Task: estimate the ML-r2SCAN+rVV10 with HSE06 band edges result for cubic AlP (110) on rhombohedral Al₂O₃ (01-12).
Answer: ΔEv (film relative to the substrate) 3.57 eV

Task: estimate the ML-r2SCAN+rVV10 with HSE06 band edges result for cubic La₂O₃ (110) on orthorhombic Bi₂S₃ (100).
Answer: ΔEv (film relative to the substrate) -0.88 eV

Task: estimate the ML-r2SCAN+rVV10 with HSE06 band edges result for P-4m2 InGaP2(100) [zincblende (110)] on Pnma SrZnO2(001).
Answer: ΔEv (film relative to the substrate) 2.26 eV

Q: What does ML-r2SCAN+rVV10 with HSE06 band edges give for Fm-3m NaF(100) on R-3 La4Ti3O12(0001)?
A: The ΔEv (film relative to the substrate) is -2.60 eV.